These calculated values have been blurred a little, so none is exact

wurtzite AlN (space group P63mc), Ge–N defect pair (Ge_Al–N_i) by approximate HSE => (+1/0) defect level above the top of the valence band 1.86 eV
monoclinic HfO2 (space group P21/c), La–Y defect pair (La_Hf–Y_Hf) by approximate HSE (remark: the host may rearrange around La_Hf–Y_Hf(0)) => (0/-2) defect level above the top of the valence band 0.69 eV
wurtzite GaN (space group P63mc), As–Fe defect pair (As_N–Fe_Ga) by approximate HSE => (0/-1) defect level above the top of the valence band 2.2 eV
HfZrO4 (hafnium zirconium oxide) (space group Pc), F–Sc defect pair (F_O–Sc_Hf), an ordered alloy by approximate HSE => (-1/-2) defect level above the top of the valence band 5.12 eV
4H-SiC, C–Ti defect pair (C_Si–Ti_Si) by approximate HSE => (0/-1) defect level above the top of the valence band 2.62 eV
alpha-quartz SiO2 (space group P3221), As on Si's site next to Zr on Si's site by approximate HSE (remark: the host may rearrange around As_Si–Zr_Si(-1)) => (+1/-1) defect level above the top of the valence band 3.94 eV